Estimates for ideal, clean interfaces

1. N-terminated ε-TaN-structured tantalum nitride (112̄1) covered by calcium (111): ML-predicted r2SCAN+rVV10 (remark: this method has passed no lab check, and failed one on pairs that react) work of separation (WoS) 2.64 J m-2
2. Pt₃Ge (101) (I4/mcm) on molybdenum (110) (Im3̄m): ML-predicted r2SCAN+rVV10 work of interfacial separation 4.61 J m-2
3. I4/mcm Fe2B(001) on Pbam Ru5Si3(010): ML-predicted r2SCAN+rVV10 work of interfacial separation 4.28 J m-2
4. Nb₃B₄ (001) (Immm) on RbLaSe₂ (0001) (R3̄m): ML-predicted r2SCAN+rVV10 (remark: this method failed a lab check: work of separation) work of interfacial separation 0.25 J m-2
5. zirconium nitride (100) (Fm3̄m) on Ga₂AsP (100) (P4̄m2) [zincblende (110)]: ML-predicted r2SCAN+rVV10 (remark: this method failed a lab check: work of separation) work of interfacial separation 1.23 J m-2
6. YGe₃ (010) (Cmcm) on erbium antimonide (100) (Fm3̄m): ML-predicted r2SCAN+rVV10 work of interfacial separation 1.68 J m-2
7. BaAg₅ (0001) (P6/mmm) on FeNi₃ (111) (Pm3̄m): ML-predicted r2SCAN+rVV10 work of interfacial separation 2.55 J m-2
8. zirconium (0001) (P6₃/mmc) on titanium dioxide (101) (I4₁/amd): ML-predicted r2SCAN+rVV10 (remark: this method failed a lab check: work of separation) work of interfacial separation 2.77 J m-2
9. P-6m2 MoC(10-10) on C2/m Sc2Si2O7(110): ML-predicted r2SCAN+rVV10 (remark: this method failed a lab check: work of separation) work of interfacial separation 0.72 J m-2
10. Nb₃Au (110) (Pm3̄n) on silver (100) (Fm3̄m): ML-predicted r2SCAN+rVV10 work of interfacial separation 2.95 J m-2
11. lutetium tantalate (010) (P2/c) on potassium triselenide (100) (Cmc2₁): ML-predicted r2SCAN+rVV10 work of interfacial separation 0.42 J m-2
12. Zr-terminated zirconium tin carbide (0001) covered by iridium (111): ML-predicted r2SCAN+rVV10 (remark: this method has passed no lab check, and failed one on pairs that react) work of separation (WoS) 5.63 J m-2
13. lanthanum aluminate (112̄0) covered by copper (111): ML-predicted r2SCAN+rVV10 (remark: this method failed a lab check: a work of adhesion's change between two substrates) work of separation (WoS) 1.04 J m-2
14. R3m BaTiO3(11-20) on Pnnm OsP2(101): ML-predicted r2SCAN+rVV10 work of interfacial separation 1.11 J m-2
15. ZrPtGe (001) (Pnma) on lead titanate (100) (Pm3̄m): ML-predicted r2SCAN+rVV10 (remark: this method failed a lab check: work of separation) work of interfacial separation 1.63 J m-2
16. tantalum arsenide (103) (I4₁md) on niobium (100) (Im3̄m): ML-predicted r2SCAN+rVV10 work of interfacial separation 3.52 J m-2
17. molybdenum disilicide (101) (I4/mmm) on nickel arsenide (101̄0) (P6₃/mmc): ML-predicted r2SCAN+rVV10 work of interfacial separation 2.17 J m-2
18. yttrium disilicide (101̄1) (P6/mmm) on barium zinc fluoride (110) (Cmc2₁): ML-predicted r2SCAN+rVV10 (remark: this method failed a lab check: work of separation) work of interfacial separation 0.97 J m-2
19. trivanadium silicide (100) (Pm3̄n) on samarium oxysulfide (0001) (P3̄m1): ML-predicted r2SCAN+rVV10 (remark: this method failed a lab check: work of separation) work of interfacial separation 2.16 J m-2
20. HoRh (111) (Pm3̄m) on Sb₂Te (0001) (P3̄m1): ML-predicted r2SCAN+rVV10 work of interfacial separation 2.37 J m-2
21. zirconium carbide (100) (Fm3̄m) on SmRh (100) (Pm3̄m): ML-predicted r2SCAN+rVV10 work of interfacial separation 3.95 J m-2
22. ruthenium (0001) (P6₃/mmc) on copper (100) (Fm3̄m): ML-predicted r2SCAN+rVV10 work of interfacial separation 3.93 J m-2
23. dicobalt silicide (100) (Pnma) on tungsten (110) (Pm3̄n): ML-predicted r2SCAN+rVV10 work of interfacial separation 5.85 J m-2
24. I41md NbAs(101) on P63/mmc Nb2GaC(0001): ML-predicted r2SCAN+rVV10 work of interfacial separation 3.96 J m-2
25. silicon carbide (111)B (F4̄3m) on molybdenum disulfide (0001) (R3m): ML-predicted r2SCAN+rVV10 work of interfacial separation 0.62 J m-2
26. Pm-3m VIr3(110) on Pnma Fe3C(010): ML-predicted r2SCAN+rVV10 work of interfacial separation 5.74 J m-2
27. P63mc BeO(11-20) on F-43m Li2AgSb(110): ML-predicted r2SCAN+rVV10 work of interfacial separation 0.57 J m-2
28. zirconium monogermanide (001) (Pnma) on MgAl₂C₂ (0001) (P3̄m1): ML-predicted r2SCAN+rVV10 (remark: this method failed a lab check: work of separation) work of interfacial separation 1.4 J m-2
29. SmRh (110) (Pm3̄m) on Pt₂B (0001) (P6₃/mmc): ML-predicted r2SCAN+rVV10 work of interfacial separation 3.4 J m-2
30. zinc ferrite (110) (Fd3̄m) on potassium sulfide (110) (Fm3̄m): ML-predicted r2SCAN+rVV10 work of interfacial separation 0.99 J m-2
31. palladium (111) (Fm3̄m) on tungsten mononitride (101̄0) (P6̄m2): ML-predicted r2SCAN+rVV10 work of interfacial separation 2.42 J m-2
32. NbIr (101) (P4/mmm) on niobium diantimonide (101̄) (C2/m): ML-predicted r2SCAN+rVV10 work of interfacial separation 2.58 J m-2